titanium monochloride (TiCl) [P-3m1] by ML-r²SCAN+rVV10 => lowest plasmon frequency 5 eV
junction between In0.3125Ga0.6875As and Hg0.5Zn0.375Cd0.125Se, (001) orientation, at the in-plane lattice constant of InP by ML-HSE06 with spin–orbit coupling => predicted energy gap of Hg0.5Zn0.375Cd0.125Se 0.7 eV
Zn4FePt [P4/mmm] by ML-r2SCAN => logarithmic volume derivative of the magnetic moment 0.8
ZnAgCa2N [P2_1/m] by ML-r2SCAN => interband ε2 at 1 eV 14
SnTiBi2O6 [P2_1/c] by ML-r²SCAN+U => stiffness coefficient c11 189 GPa
molybdenum oxytrifluoride (MoOF3) [P2_12_12_1] by ML-r²SCAN+U and HSE06 => stiffness coefficient c66 28 GPa
InAlTe3 [Cmc21] by ML-DD-r²SCANH with spin-orbit coupling => DD-r²SCANH direct–fundamental gap difference Eg,dir − Eg 0.21 eV
Cr2RhMn3 [P6_3/mmc] by ML-r2SCAN => mean atomic volume 14 A^3/atom